All values below are estimates from a machine-learned model of what the named method would give, not calculations or measurements. Some random noise has been added.

At the ML-predicted r2SCAN level, the best-site segregation energy (interface minus semiconductor interior) for ReSi on Si(111) with a single F interstitial at the interface (remark: an idealized interface) is -2.0 eV.
The ML-predicted r2SCAN value of the segregation energy (negative when the best interface site is more stable than a site inside the semiconductor) for interstitial Zn at an interface site in the W/Ge(111) stack (remark: an idealized interface) is about -2.0 eV.
Applied to the Be_Al substitutional defect as a nearest neighbour of a vacancy on the Al sublattice in α-Al2O3, ML-predicted HSE06 gives the pair dissociation energy (energy needed to split the neutral pair into isolated neutral defects) as -0.83 eV.
With ML-predicted r2SCAN+rVV10, the work of separation for Ta3N5(110) (pseudobrookite structure) coated with TiN(001), with 3.6e14 C atoms per square centimetre at the boundary (remark: this method failed its lab check) is 1.3 J/m².
As for an extra Cu atom between lattice sites at the interface that Ge(001) forms with LaSi (remark: an idealized interface), the energy of segregation (dopant at the optimal interface site minus dopant in the semiconductor) with ML-predicted r2SCAN comes out at -1.5 eV.
ML-predicted r2SCAN puts the segregation energy for the Co_i defect at the interface between Mo3Ge and Si(001) (remark: an idealized interface) at -2.4 eV.
ML-predicted r2SCAN+rVV10 predicts the work of separation (relaxed, with the impurity staying on whichever surface gives the lower energy) for a film of Sb(0001) on B-type pentoxide-type Ta2O5(100) with 2.8 atoms of O per square nanometre at the interface (remark: this method failed a lab check: a work of adhesion's change between two substrates) to be 1.0 J/m².
Modelling a defect pair in crystalline InGaZnO4, with Ga and Zn ordered in rows with an empty In lattice site next to Fe at an interstitial site with ML-predicted HSE06, one finds that the binding energy (neutral pair relative to its separate neutral parts, positive if bound) is 6.92 eV.
With the ML-predicted r2SCAN functional, the interfacial work of separation for the Sn(100)-on-anti-anatase-type Mo2N(101) interface carrying 3.9e14 atoms/cm² of F (remark: not checked against measurements) works out to 0.5 J/m².
Based on ML-predicted HSE06, the total binding energy (neutral cluster relative to all its separate neutral parts, positive if bound) for a complex of one vacancy and three Sb and one Zn on adjoining lattice sites in Si is estimated at 6.8 eV.
With exchange and correlation described by ML-predicted HSE06, the binding energy for the first-neighbour pair formed by Si substituting for Sb and the Pt_i defect in GaSb (F-43m) (remark: all defects neutral) is 1.0 eV.
